Surrogate-model predictions

FeCo(110)/Hf5Te4(110) interface by ML-r2SCAN+rVV10 => work of separation 2.25 J/m²
Pmmn TaNi3(010) on Im-3m Ta(110) by ML-r2SCAN+rVV10 => work of separation 5.38 J/m²